All values below are estimates from a machine-learned model of what the named method would give, not calculations or measurements. Some random noise has been added.

Next is W(110) deposited over 3.4 atoms of F per square nanometre on V2C(111) (ζ-Fe2N structure) (remark: this method has passed no lab check, and failed one on pairs that react), where surrogate r²SCAN+rVV10 puts the relaxed separation work at 2.8 J/m2.
Checked the surrogate r2SCAN meta-GGA interfacial segregation energy (energy at the preferred interface site, taking the semiconductor interior as zero) for ErSi (CrB type) on Si(110) with N on the Si sublattice at the interface (remark: an idealized interface) and got -2.5 eV.
In the case of the V_O–Co_i pair in fluorite cerium(IV) oxide, the binding energy (positive if they attract) (between neutral defects) from surrogate HSE06 hybrid DFT is 1.24 eV.
The film-substrate work of separation (including relaxation, with the impurity remaining on the surface where it is more stable) for Au(001)/TaN-terminated Ta2N(10-11) (ε-Fe2N structure) with an amount of Ti equivalent to 0.18 ML between film and substrate (remark: not checked against measurements), according to surrogate r2SCAN meta-GGA, is 2.22 J/m2.
For W on Si(111) with Ta at an interstitial site at the interface (remark: an idealized interface), we find the surrogate r2SCAN meta-GGA minimum segregation energy (interface minus semiconductor interior, at the most favourable site) to be about -2.3 eV.
For an interstitial S atom at the interface of IrSi on Si(110) (remark: an idealized interface), the surrogate r2SCAN meta-GGA interface segregation energy (referenced to the dopant inside the semiconductor, negative if the best interface site attracts it) is -1.6 eV.
The surrogate HSE06 hybrid DFT prediction for the complex binding energy (neutral pair from neutral constituents, isolated defects minus complex) of a pair made of Co in an interstitial position and a substitutional Te impurity at the As site in CuAu-I ordered As$_{2}$GaIn (compositionally ordered alloy) is about 0.5 eV.
The surrogate r2SCAN meta-GGA prediction for the relaxed work of separation (cost per unit area of detaching the film, with the impurity on the more favourable face) of an interface holding 14.0 atoms of Cl per square nanometre between In(101) and Ta2O5(111) (B-type pentoxide structure) (remark: not checked against measurements) is 0.26 J/m2.
The work of separation obtained with surrogate r2SCAN meta-GGA for Ru(0001)/O-terminated PdCoO2(0001) (delafossite structure) with 0.86 ML of H between film and substrate (remark: not checked against measurements) is about 1.0 J/m2.
The surrogate r²SCAN+rVV10 prediction for the interfacial work of separation (both surfaces relaxed, impurity retained by the one that binds it more strongly) of the Tl(0001)-on-O-terminated PtCoO2(0001) (delafossite structure) interface carrying Ti at an areal density of 10.1 nm^-2 (remark: this method has passed no lab check, and failed one on pairs that react) is 1.56 J/m2.
Turning to a Pd interstitial defect neighboring a Mo interstitial defect in 4H-silicon carbide, the surrogate HSE06 hybrid DFT binding energy (positive if they attract) (between neutral defects) amounts to 2.9 eV.
